amorphous Ga30Si30Te36S4 by ML-r2SCAN+D3 (remark: a learned potential made the glass) => predicted band gap Eg excluding band-tail states 1.44 eV
amorphous Sb40Te15Ge45 by ML-HSE06 (remark: a learned potential made the glass) => predicted band gap Eg excluding band-tail states 1.24 eV
amorphous (MgO)0.482(Al2O3)0.176(SiO2)0.341 by ML-HSE06 (remark: a learned potential made the glass) => predicted electronic band gap taking tail states into account 5.20 eV
amorphous Si8Te23Se69 by ML-r2SCAN+D3 (remark: a learned potential made the glass) => predicted band gap Eg excluding band-tail states 1.34 eV
amorphous Ga11Te23Se66 by ML-HSE06 (remark: a learned potential made the glass) => predicted band gap Eg excluding band-tail states 1.57 eV
amorphous As19Sb27Te31Se23 by ML-HSE06 (remark: a learned potential made the glass) => predicted band gap Eg excluding band-tail states 1.49 eV
amorphous Al58Si38Y4 oxynitride with 19% N by ML-HSE06 (remark: a learned potential made the glass) => predicted electronic band gap taking tail states into account 4.55 eV
amorphous Si15Sb9Te76 by ML-r2SCAN+D3 (remark: a learned potential made the glass) => predicted band gap Eg excluding band-tail states 1.05 eV
amorphous Ge15Si11Sb19S55 by ML-HSE06 (remark: a learned potential made the glass) => predicted band gap Eg excluding band-tail states 2.35 eV
amorphous (Al2O3)0.418(SiO2)0.454(SrO)0.128 by ML-HSE06 (remark: a learned potential made the glass) => predicted electronic band gap taking tail states into account 5.43 eV
amorphous As14S86 by ML-r2SCAN+D3 (remark: a learned potential made the glass) => predicted band gap Eg excluding band-tail states 2.32 eV
amorphous As61Al22Ti17 oxynitride with 34% N by ML-HSE06 (remark: a learned potential made the glass) => predicted electronic band gap taking tail states into account 2.93 eV
amorphous Al0.5Si0.45La0.05O0.917N0.539 by ML-r2SCAN (remark: a learned potential made the glass) => predicted electronic band gap taking tail states into account 3.21 eV
amorphous Au69Si31 oxide by ML-HSE06 (remark: a learned potential made the glass) => predicted electronic band gap taking tail states into account 3.50 eV
amorphous Se54Ta27Al19 oxide by ML-HSE06 (remark: a learned potential made the glass) => predicted electronic band gap taking tail states into account 4.47 eV
amorphous (Ta2O5)0.287(SiO2)0.529(Y2O3)0.11(Al2O3)0.074 by ML-HSE06 (remark: a learned potential made the glass) => predicted electronic band gap taking tail states into account 5.06 eV
amorphous Sn16Si10As7Te54S13 by ML-r2SCAN+D3 (remark: a learned potential made the glass) => predicted band gap Eg excluding band-tail states 1.12 eV
amorphous La0.49Si0.28Ta0.23O1.291N0.386 by ML-r2SCAN (remark: a learned potential made the glass) => predicted electronic band gap taking tail states into account 3.19 eV
amorphous Al41Si40Y19 oxynitride with 20% N by ML-HSE06 (remark: a learned potential made the glass) => predicted electronic band gap taking tail states into account 4.58 eV
amorphous As44Al35Ti21 oxide by ML-r2SCAN (remark: a learned potential made the glass) => predicted electronic band gap taking tail states into account 3.08 eV
amorphous Ge4Si13As44S39 by ML-r2SCAN+D3 (remark: a learned potential made the glass) => predicted band gap Eg excluding band-tail states 1.84 eV
amorphous Ge16As38Te23S23 by ML-r2SCAN+D3 (remark: a learned potential made the glass) => predicted band gap Eg excluding band-tail states 1.32 eV
amorphous (SiO2)0.612(TiO2)0.295(Y2O3)0.093 by ML-r2SCAN (remark: a learned potential made the glass) => predicted electronic band gap taking tail states into account 3.33 eV
amorphous Ga6Ge9Te20S65 by ML-r2SCAN+D3 (remark: a learned potential made the glass) => predicted band gap Eg excluding band-tail states 1.39 eV